# ML estimates for possibly hypothetical materials (not calculations)

crystal; symmetry; system; functional; remark; result
Y3HgS; Pnma; -; ML-r2SCAN; -; electrical resistivity at 300 K 98 μΩ cm
calcite-type MgCO3(10−14) with a Mo(110) overlayer; -; -; ML-r²SCAN+rVV10; this method failed a lab check; work of separation W_sep 0.75 J/m²
NaBiTeS; P4/nmm; calculated at 300 K; ML-r²SCAN+rVV10; -; lattice thermal conductivity κl in the absence of isotopic disorder 1.26 W m-1 K-1
BaSr7Sc4Cu8F48; R3m; -; ML-r²SCAN+U; -; hole mass 19.4 m₀
C18H12F4MnN2O6; P-1; -; ML-r²SCAN+rVV10; -; electron effective mass m* 5.2 m₀
Au; -; dilute Tb solute; ML-r2SCAN; -; dissolution energy from the elemental solute -2.66 eV
Cu(111) on InTaO4(010) (wolframite structure); -; -; ML-r²SCAN+rVV10 with HSE06 band edges; -; n-type barrier height 1.98 eV
AlSbO4(102); Pnc2; -; ML-r2SCAN; -; valence band maximum below the vacuum level 7.47 eV
Li2Si(GeN2)3; R-3c; -; ML-r²SCANh; without LO-TO splitting; maximum zone-center phonon frequency (no LO-TO splitting) 845 1/cm
a-Ge0.7Er0.3O1.85/Si interface; -; -; ML-r²SCAN with hybrid band edges; "a learned potential made the glass; this method failed a lab check; 4f levels left out"; conduction band offset (barrier for electrons) 0.67 eV
Hg3BeTe4(110); I-42m; -; ML-r²SCAN+rVV10; -; valence band maximum below the vacuum level 5.24 eV
Cr5GaSe4S4; Pm; -; ML-r2SCAN; -; shear elastic modulus 33.4 GPa